Estimated by a model fitted to DFT

Compound; Method; Remark; Result
kesterite Cu2ZnSnS4(001)/tetragonal BaTe3(001) junction; ML-r²SCAN+rVV10; -; work of interfacial separation 0.49 J/m²
WC-type MoP(10-10)/C49 ZrSi2(021) junction; ML-r²SCAN+rVV10; -; work of interfacial separation 2.07 J/m²
tetragonal BaTiO3(110)/monoclinic HgCdO2(100) junction; ML-r²SCAN+rVV10; -; work of interfacial separation 1.06 J/m²
orthorhombic Nb2B3(010)/B2 TbMg(110) junction; ML-r²SCAN+rVV10; -; work of interfacial separation 2.81 J/m²
P4/nmm InBi(001) on Pm-3m YB6(111); ML-r²SCAN+rVV10; -; work of interfacial separation 0.62 J/m²
bcc W(110)/cubic K2O(111) junction; ML-r²SCAN+rVV10; this method failed a lab check: work of separation; work of interfacial separation 0.5 J/m²
tetragonal MnPd(110)/orthorhombic ZrGe2(010) junction; ML-r²SCAN+rVV10; -; work of interfacial separation 2.95 J/m²
cubic Ca3BiN(110)/orthorhombic LaYO3(100) junction; ML-r²SCAN+rVV10; -; work of interfacial separation 0.8 J/m²
cubic PbTe(100)/cubic GaN(110) junction; ML-r²SCAN+rVV10; -; work of interfacial separation 1 J/m²
tetragonal Nb5Si3(100)/hexagonal Re(10-11) junction; ML-r²SCAN+rVV10; -; work of interfacial separation 5.03 J/m²
interface between Ta(110) and C54-type TiSi2(111); ML-r²SCAN+rVV10; this method has passed no lab check, and failed one on pairs that react; work of separation (WoS) 4.04 J/m²
P41212 TeO2(100) on R-3 CaMgC2O6(10-14); ML-r²SCAN+rVV10; -; work of interfacial separation 0.51 J/m²
pyrochlore Bi2Ir2O7(100)/orthorhombic K2PtS2(001) junction; ML-r²SCAN+rVV10; this method failed a lab check: work of separation; work of interfacial separation 0.88 J/m²
TiSi2(001) (Fddd)/cubic Cu3Au(111) junction; ML-r²SCAN+rVV10; -; work of interfacial separation 2.93 J/m²
P6/mmm YSi2(10-10) on Pm-3m ZrRh3(110); ML-r²SCAN+rVV10; -; work of interfacial separation 4.52 J/m²
trigonal Ta2C(0001)/MoSi2-type TaNi2(110) junction; ML-r²SCAN+rVV10; -; work of interfacial separation 5.26 J/m²
tetragonal ZrS(001)/fcc Rh(100) junction; ML-r²SCAN+rVV10; -; work of interfacial separation 2.74 J/m²
cubic MgPd(111)/D03 LaMg3(111) junction; ML-r²SCAN+rVV10; -; work of interfacial separation 2.82 J/m²
CsCl-type HoHg(110)/hexagonal VP(10-10) junction; ML-r²SCAN+rVV10; -; work of interfacial separation 2.29 J/m²
cubic Na2Se(111)/rhombohedral TlBiS2(0001) junction; ML-r²SCAN+rVV10; -; work of interfacial separation 0.3 J/m²
orthorhombic MoP2(010)/rhombohedral MgCN2(01-12) junction; ML-r²SCAN+rVV10; this method failed a lab check: work of separation; work of interfacial separation 0.64 J/m²
γ-Sr2GeSe4(100)/cubic Y2Ti2O7(110) junction; ML-r²SCAN+rVV10; -; work of interfacial separation 0.83 J/m²
cubic CoAl(100)/bcc Cr(100) junction; ML-r²SCAN+rVV10; -; work of interfacial separation 5.21 J/m²
Cmcm Hf3AlN(001) on P63/mmc GaSe(0001); ML-r²SCAN+rVV10; this method failed a lab check: work of separation; work of interfacial separation 1.16 J/m²
Fm-3m GeTe(111) on Fm-3m SrO(100); ML-r²SCAN+rVV10; -; work of interfacial separation 0.67 J/m²
tetragonal InPS4(100)/trigonal La2O2Se(0001) junction; ML-r²SCAN+rVV10; -; work of interfacial separation 0.34 J/m²
cubic TiRu(100)/orthorhombic Fe3C(110) junction; ML-r²SCAN+rVV10; -; work of interfacial separation 4.54 J/m²
orthorhombic ZrTe5(010)/tetragonal Co2B(101) junction; ML-r²SCAN+rVV10; -; work of interfacial separation 1.11 J/m²
tetragonal Nb5Se4(110)/orthorhombic BaBr2(100) junction; ML-r²SCAN+rVV10; this method failed a lab check: work of separation; work of interfacial separation 0.4 J/m²
hcp Tl(10-11)/orthorhombic AuSn4(001) junction; ML-r²SCAN+rVV10; -; work of interfacial separation 0.92 J/m²
interface between Nb(110) and NiGe(111); ML-r²SCAN+rVV10; this method has passed no lab check, and failed one on pairs that react; work of separation (WoS) 3.75 J/m²
Cmcm CaTi2O4(001) on Pnma Ru4Si3(010); ML-r²SCAN+rVV10; -; work of interfacial separation 2.15 J/m²